Estimates from a network trained on simulations for real and hypothetical materials (not simulated directly).

We ran ML-r2SCAN on Va_Fe⁰ in Fe2VGa (#139) (in the iron-rich limit) and found that its defect formation energy is 1.09 eV.
When LaMgAu2Zn(110) surface (#119) is calculated with ML-LDA, the work function φ is 3.84 eV.
We ran ML-r2SCAN on the interface between largely disordered SrW and amorphous ZrO2 (remark: a learned potential made the glass) and found that its work per unit area to separate the interface without relaxation is 3.50 J/m2.
When In2Te2Se (#44) is calculated with ML-r2SCAN+rVV10, the B0 is 24.4 GPa.
We ran ML-r2SCAN on SrNb7O9 (#123) and found that its predicted band gap Eg is 0.00 eV.
We ran ML-HSE06+SOC on an InAsP (P content 12.5%)/GaAsSb (Sb content 56.25%) heterostructure, strained to InP (001) (remark: this method failed a lab check) and found that its conduction band offset (second layer relative to the first layer) is 0.61 eV.
We ran an ML model of a dielectric-dependent hybrid+SOC on a Ba0.5Pb0.5HfO3/KNbO3 heterostructure, strained to SrSnO3 (001) (remark: this method failed a lab check) and found that its valence band offset (first layer relative to the second layer) is 0.44 eV.
When an AlSb/GaAsSb (Sb content 50%) heterostructure, strained to InAs (001) is calculated with ML-HSE06+SOC (remark: this method failed a lab check), the conduction band offset (second layer relative to the first layer) is -0.83 eV.
We ran ML-r2SCAN+rVV10 on Ca(NH3)2(BH4)2 (Pbcn) and found that its hole effective mass is 2.67 mₑ.
We ran ML-r2SCAN+rVV10 on CaYKO2S (#63) and found that its hole effective mass is 1.45 mₑ.
When 4H-SiC (0001) with a Mg2Au overlayer is calculated with ML-r2SCAN, the interface energy E_int is 1.67 J/m2.
We ran ML-r2SCAN+D4 on Ca3InGe6SeS12 (P63/mmc) and found that its B0 is 36.6 GPa.
When Cs2Zr(BO3)2 (#166) is calculated with ML-r2SCAN+rVV10, the enthalpy of formation is -2.86 eV per atom.
We ran ML-r2SCAN on K2PaTaO6 (#99) and found that its hole effective mass is 1.76 mₑ.
We ran ML-HSE06 on Mg2Zn4Se3S3 (#122) and found that its predicted band gap Eg is 3.15 eV.
When Mg3Zr15Ni6S17 (#71) is calculated with ML-r2SCAN, the elastic shear modulus is 67 GPa.
We ran ML-r2SCAN+D4 on the (0001) surface of TiTe2 (P-3m1) and found that its surface formation energy is 0.15 J/m2.
When PdTi2Se4(001) surface (#12) is calculated with ML-r2SCAN, the work function φ is 4.96 eV.
We ran ML-r2SCAN and r2SCAN+rVV10 on PdSi4Se8 (P-4) and found that its optical permittivity ε_opt is 6.97.
We ran ML-DD-RSH-CAM on H_i in MgZrN2 (#166) (remark: further charges may be stable) and found that its trap level Et − Ev (+/0) is 2.17 eV.
We ran ML-r2SCAN on the interface between IrCd and amorphous ZrO2 (remark: a learned potential made the glass; this method failed a lab check) and found that its WF_eff is 3.97 eV.
We ran ML-r2SCAN on TcO2 (P21/c) and found that its hole effective mass is 2.20 mₑ.
We ran ML-r2SCAN on melt-quenched amorphous (La2O3)0.65(TiO2)0.291(Al2O3)0.06 (remark: a learned potential made the glass) and found that its total dielectric constant (electronic + ionic) is 24.5.
When CuBe4CoO6 (R-3m) is calculated with ML-HSE06, the predicted band gap Eg is 3.95 eV.
We ran ML-r2SCAN on boron in iridium at 750 K and found that its free energy of grain boundary segregation is -1.62 eV.
We ran ML-r2SCAN and r2SCAN+rVV10 on Cs6ZrCd2SnAs13 (Amm2) and found that its static k value is 9.4.
We ran ML-r2SCAN+rVV10 with HSE06 band edges on orthorhombic AlGaN2 (010) [wurtzite (10-10)] contacted by tetragonal ZrH2 (112) (remark: this method failed a lab check) and found that its n-SBH is 1.69 eV.
When TiCo2Cu8Si3S15(11-20) surface (#186) (from the bulk band edges) is calculated with ML-HSE06, the ionization potential is 5.92 eV.
We ran ML-r2SCAN with HSE06's shift on amorphous P0.66Lu0.26Al0.08O1.71N0.3 (remark: a learned potential made the glass; this method failed a lab check) and found that its predicted Eg (Tauc) is 6.06 eV.
When a (100) slab of Ra5S2(MnS3)(MnS4) (#4) is calculated with ML-r2SCAN, the surface formation energy is 0.37 J/m2.
We ran ML-r2SCAN+rVV10 on the TaC (100)/single-layer MoSSe (Se side down) junction and found that its energy per unit area to separate the interface into unrelaxed slabs is 0.64 J/m2.
When F_S in silicon(IV) sulfide (#122) is calculated with ML-HSE06 (remark: further charges may be stable), the trap level Et − Ev (+/0) is 2.17 eV.